Machine-learning estimates, not calculations

Crystal & Method & Remark & Interfacial work of separation [J m⁻²] \\
\hline
film of Ni2Si(001) on SrHg(111) & estimated r2SCAN+rVV10 & - & 2.3 \\
P63/mmc Ta2GaC(0001) on P4/mmm NbIr(100) & estimated r2SCAN+rVV10 & - & 5.8 \\
film of HfTe2(0001) on tetragonal BaTiO3(100) & estimated r2SCAN+rVV10 & this method failed a lab check: work of separation & 0.4 \\
P213 RhSi(100) on I4/mmm TiAl3(112) & estimated r2SCAN+rVV10 & - & 2.9 \\